Approximate values from a learned model for materials that may not exist

amorphous Si67Ca22B11 oxynitride with 60% N; ML-r2SCAN+rVV10 (remark: a learned potential made the glass); Young's modulus 129 GPa
monoclinic Mn$_{3}$Al$_{3}$W$_{3}$O$_{11}$ (space group C2, No. 5), Mn on the W site; ML-HSE (remark: further charges may be stable); transition level above valence band (+1/0) 0.35 eV
H-terminated diamond(100)–Au$_{3}$In interface; ML-r2SCAN with HSE06 band edges (remark: this method failed a lab check); electron barrier 4.91 eV
S-Ga-Ge-As-Se glass (12 at.% Ga, 11 at.% Ge, 8 at.% As and 7 at.% Se, balance S); ML-r2SCAN+D3 (remark: a learned potential made the glass); formation energy -0.27 eV/atom
A15 W, dilute Si dopant; ML-r²SCAN; heat of solution from its element 0.19 eV
titanium containing dissolved palladium at 550 kelvin; ML-r²SCAN; free energy of segregation to grain boundaries -0.33 eV
K4Cr3In2As3O24 (space group C2); ML-r2SCAN+U; mean electron effective mass 28 m_e
rhombohedral MgHfWO$_{6}$ (space group R3, No. 146); an ML model of an optimally tuned hybrid with spin-orbit coupling; predicted band gap 5.19 eV
hexagonal CsAgTe (space group P6$_{3}$/mmc, No. 194), H interstitial; an ML model of the study of a defect (r2SCAN+rVV10, against HSE06's band edges) (remark: further charges may be stable); defect's formation energy in mid-gap, under the growth that favours it 1.53 eV
rhombohedral FeCO$_{3}$ (space group R$\bar{3}$c, No. 167), (10$\bar{1}$1) surface, from the bulk band edges; ML-r2SCAN+U; ionization energy 5.81 eV
lanthanum yttrium hafnium tantalum oxide glass (La$_{0.38}$Y$_{0.33}$Hf$_{0.2}$Ta$_{0.09}$O$_{1.69}$); ML-r2SCAN+rVV10 (remark: a learned potential made the glass); density 6.74 g/cm³
bilayer NbRhSe4; ML-r2SCAN+rVV10 (remark: this method failed a lab check); work of separation 0.354 J/m²